Properties predicted by machine learning for possibly hypothetical materials (not simulated directly)

Calculations on FIn4SnS8 [R3m] with ML-r2SCAN+rVV10 yield a bare plasma frequency ωpl of 1.42 eV.

Calculations on Ni5Be4Te [P4/nmm] with ML-r2SCAN yield a bare plasma frequency ωpl of 4.31 eV.

With ML-r2SCAN, we obtain for Ti2NbRe [Fm-3m] a bare plasma frequency ωpl of 6.66 eV.

With ML-r2SCAN, we obtain for Mg4Ni2Nb5 [P2/m] a bare plasma frequency ωpl of 3.22 eV.

Calculations on Mn2Pd3Pt [Cmmm] with ML-r2SCAN yield a bare plasma frequency ωpl of 4.20 eV.

With ML-r2SCAN, we obtain for CrNi2Pt3 [Cmmm] a bare plasma frequency ωpl of 4.10 eV.

With ML-r2SCAN, we obtain for Cu4Zn5 [I4/mmm] a bare plasma frequency ωpl of 8.93 eV.

Calculations on SrPt3Si [P4_2/nnm] with ML-r2SCAN yield a bare plasma frequency ωpl of 3.69 eV.

Calculations on PtAlCrSe4 [P-4m2] with ML-r2SCAN+rVV10 yield a bare plasma frequency ωpl of 2.05 eV.

With ML-r2SCAN, we obtain for SrMgSc2Pt [Amm2] a bare plasma frequency ωpl of 2.62 eV.

With ML-r2SCAN, we obtain for Zr2Ag3Ga [Cmmm] a bare plasma frequency ωpl of 3.85 eV.

Calculations on LaGeCo11 [Imm2] with ML-r2SCAN yield a bare plasma frequency ωpl of 3.09 eV.